Approximate values from a learned model for materials that may not exist:

Compound  Functional  n-SBH [eV]
W(110)/Li2O(111) interface  ML-r2SCAN+rVV10 with HSE06 band edges  5.04
Os(0001)/NaF(001) interface  ML-r2SCAN+rVV10 with HSE06 band edges  4.84
Ru(0001) on SrSnO3(001) (orthorhombic perovskite structure)  ML-r2SCAN+rVV10 with HSE06 band edges  0.33
K(110)/MgWO4(−111) interface  ML-r2SCAN+rVV10 with HSE06 band edges  0.24
Ta(110) on GeO2(0001) (quartz structure)  ML-r2SCAN+rVV10 with HSE06 band edges  0.73
Ni(001)/BaO-ended BaSnO3(001) interface  ML-r2SCAN+rVV10 with HSE06 band edges  -0.28
Sb(0001)/WO3(010) interface  ML-r2SCAN+rVV10 with HSE06 band edges  0.17
CoAl(110) on TiO2(110) (rutile structure)  ML-r2SCAN+rVV10 with HSE06 band edges  0.36
Au(001) on Ca-ended CaSnO3(010) (orthorhombic perovskite structure)  ML-r2SCAN+rVV10 with HSE06 band edges  1.45
CoAl(110) on Ta2O5(110) (B-type pentoxide structure)  ML-r2SCAN+rVV10 with HSE06 band edges  1.48
RuAl(110) on La-ended La2SiO5(010) (X1 oxyorthosilicate structure)  ML-r2SCAN+rVV10 with HSE06 band edges  2.38
Pd(111)/V2O5(001) interface  ML-r2SCAN+rVV10 with HSE06 band edges  0.54
Pd(111)/anatase-type TiO2(101) interface  ML-r2SCAN+rVV10 with HSE06 band edges  0.46
Cu(111) on ZrO2(210) (polar orthorhombic hafnia structure)  ML-r2SCAN+rVV10 with HSE06 band edges  2.12
Pt(001)/PbWO4(001) interface  ML-r2SCAN+rVV10 with HSE06 band edges  2.16
Ni(001)/CaMoO4(112) interface  ML-r2SCAN+rVV10 with HSE06 band edges  0.74